Predictions of a model fitted to DFT for materials that may not exist (not simulated directly).

ML-r2SCAN and r2SCAN+rVV10 run on orthorhombic Ag4 Ra6 S7 Se1 in Pnma, No. 62 finished: birefringence δ = 0.043